Formula	Symmetry	Method	Energy of formation [eV per atom]
ordered GaSb<sub>0.25</sub>P<sub>0.75</sub>	Amm2, No. 38	ML-B3LYP	-0.39
ZrReSi	P-62m, No. 189	ML-DFT-r2SCAN	-0.82
Mg<sub>15</sub>TiHg<sub>15</sub>PtO<sub>32</sub>	P2<sub>1</sub>/c, No. 14	ML-r2SCAN+U	-1.79
TlPbZrTaO<sub>6</sub>	R3m, No. 160	ML-DFT-r2SCAN	-2.57